Estimated by a model fitted to DFT

At the ML-r²SCAN+rVV10 level, a TiN(100) (Fm-3m)/Ba5Sb4(100) (Cmce) stack (remark: this method failed a lab check: work of separation) shows a work of separation per unit area of 0.79 J/m².